Estimates, from a fitted model

For each compound: ML-estimated melting point [K]; ML-estimated mean atomic volume [Å³]; ML-estimated Debye temperature [K]; ML-estimated bulk modulus B [GPa]; ML-estimated shear modulus [GPa]
MnCd12Te3Se10 = 1321, 29, 170, 49.3, 14.9
BaFePb = 1091, 30, 150, 31.8, 16.0
Sn2Sc2Nb4O15 = 1581, 12.4, 440, 138, 58
KH3Cl4 = 313, 22, 200, 10.7, 5.7
Tm2Ni6B4O15 = 1777, 9.7, 550, 168, 74
NbInAgCl9 = 559, 26, 160, 15.0, 7.7
AsF3 = 299, 16.5, 190, 9.1, 7.0
TaSn3 = 1207, 23, 220, 89, 43.1
CaAu6 = 1347, 18.8, 180, 123, 29.7
Sc2Hf3 = 1835, 23, 240, 79, 39.5
Si6Bi = 1068, 22, 380, 81, 46.2
TiNi2S4 (Fd-3m) = 1344, 16.3, 370, 89, 37.6
CdN3S4Cl3 = 424, 23, 170, 12.6, 6.6
GdAu3 = 1574, 19.7, 170, 107, 30.7
Zn2Pt3 = 1549, 14.5, 290, 209, 72
SbSe = 886, 27, 190, 39.8, 18.5